Estimates for ideal, clean interfaces

Ho(10-11) deposited on Pt2Ge(10-10) by ML-predicted r2SCAN+rVV10 -> ideal work of separation 4.13 J/m2
Au(111) deposited on cubic CuI(100) by ML-predicted r2SCAN+rVV10 (remark: this method failed a lab check: work of separation) -> ideal work of separation 0.78 J/m2
BiNbO4(010) deposited on Zn2PN3(100) by ML-predicted r2SCAN+rVV10 -> ideal work of separation 1.15 J/m2
Ta(100) deposited on Pt2Si3(10-10) by ML-predicted r2SCAN+rVV10 -> ideal work of separation 4.19 J/m2
TaS2(0001) deposited on MnGa(001) by ML-predicted r2SCAN+rVV10 -> ideal work of separation 2.4 J/m2
SnO2(100) deposited on PbBr2(001) by ML-predicted r2SCAN+rVV10 -> ideal work of separation 0.43 J/m2
CuAl2(110) deposited on HfN(100) by ML-predicted r2SCAN+rVV10 -> ideal work of separation 2.01 J/m2
CaAg(010) deposited on RbLuSe2(10-14) by ML-predicted r2SCAN+rVV10 (remark: this method failed a lab check: work of separation) -> ideal work of separation 0.86 J/m2